Predictions of a model fitted to DFT for materials that may not exist.

Calculations on the (1 0 -1) facet of monoclinic NaFeVS3 (#11) with ML-r2SCAN+D4 yield an ionization energy of 4.24 eV. Calculations on P63/mmc Na3P(0001) on Cmcm La3TaO7(001) with ML-r2SCAN+rVV10 with HSE06 band edges yield a valence offset (film less substrate) of 2.55 eV. With ML-DFT-HSE06, we obtain for rhombohedral SrLa2Pt (#160) a predicted band gap of 0.00 eV. Calculations on CsTmW2O8 (P-3m1) with ML-DFT-HSE06 (remark: 4f levels left out) yield a predicted band gap of 6.29 eV. With ML-DFT-HSE06, we obtain for CsHg2O2 (P-1) an electronic permittivity of 4.17. With ML-DFT-r2SCAN, we obtain for tetragonal Sc3Mg2Hf (#123) a formation energy of -0.01 eV/atom. Calculations on the (1 2 1) facet of tetragonal NiPt3S4 (#84) with ML-RPBE yield an adsorption energy of O by RPBE of 1.47 eV. With ML-DFT-r2SCAN, we obtain for the (2 1 0) facet of cubic TaO (tantalum monoxide) (#221) a surface energy of 2.29 J/m2.